Machine-learning estimates, not calculations

With estimated r2SCAN+rVV10, we obtain for Ti₄O₅(101) grown on CdCl₂(0001) (remark: this method failed a lab check: work of separation) an ideal work of separation (W_sep) of 1.6 J/m^2.

Calculations on Fe(110) deposited on WO₂(100) (tugarinovite structure) with estimated r2SCAN+rVV10 (remark: this method has passed no lab check, and failed one on pairs that react) yield a separation work of 2.6 J/m^2.

With estimated r2SCAN+rVV10, we obtain for Cs(100) grown on BeO₂H₂(011) (remark: this method failed a lab check: work of separation) an ideal work of separation (W_sep) of 0.3 J/m^2.

With estimated r2SCAN+rVV10, we obtain for Zr(101̄0) grown on ScNi₂(111) an ideal work of separation (W_sep) of 4.2 J/m^2.

With estimated r2SCAN+rVV10, we obtain for Li(100) grown on tetragonal YSi₂(001) an ideal work of separation (W_sep) of 2 J/m^2.

Calculations on Ccce AuSn4(110) on F-43m GaN(110) with estimated r2SCAN+rVV10 (remark: this method failed a lab check: work of separation) yield an ideal work of separation (W_sep) of 1.3 J/m^2.

With estimated r2SCAN+rVV10, we obtain for Pnma GdGaO3(001) on Fm-3m CaF2(110) an ideal work of separation (W_sep) of 1.5 J/m^2.

Calculations on ZrB₂(0001) grown on YPt₂(111) with estimated r2SCAN+rVV10 yield an ideal work of separation (W_sep) of 4.9 J/m^2.

Calculations on R-3m RbLuS2(0001) on R-3m RbHoS2(0001) with estimated r2SCAN+rVV10 yield an ideal work of separation (W_sep) of 1.3 J/m^2.

Calculations on Fm-3m PtSn2(111) on I-42d CuAlSe2(110) with estimated r2SCAN+rVV10 (remark: this method failed a lab check: work of separation) yield an ideal work of separation (W_sep) of 0.6 J/m^2.

Calculations on In(101) grown on RbF(100) with estimated r2SCAN+rVV10 (remark: this method failed a lab check: work of separation) yield an ideal work of separation (W_sep) of 0.3 J/m^2.

With estimated r2SCAN+rVV10, we obtain for TiGa₃(101) grown on MnSb(101̄0) an ideal work of separation (W_sep) of 1.9 J/m^2.

Calculations on TiN(100) grown on HoHg(110) with estimated r2SCAN+rVV10 yield an ideal work of separation (W_sep) of 1.8 J/m^2.

Calculations on Ti₃B₄(001) grown on HfB₂(101̄1) with estimated r2SCAN+rVV10 yield an ideal work of separation (W_sep) of 3.5 J/m^2.

With estimated r2SCAN+rVV10, we obtain for Fm-3m YSe(100) on R-3m Ba2NF(0001) (remark: this method failed a lab check: work of separation) an ideal work of separation (W_sep) of 1 J/m^2.

Calculations on orthorhombic CsPbBr₃(010) grown on CsCl(110) with estimated r2SCAN+rVV10 yield an ideal work of separation (W_sep) of 0.3 J/m^2.